ML-DFT-r2SCAN predicts that RuSi on HfO2 (remark: a learned potential made the glass; this method failed a lab check) has a Φm,eff of 4.13 eV.
ML-DFT-r2SCAN predicts that IrTl on HfO2, interfacial oxygen 2 nm⁻² (remark: a learned potential made the glass; this method failed a lab check) has a Φm,eff of 4.62 eV.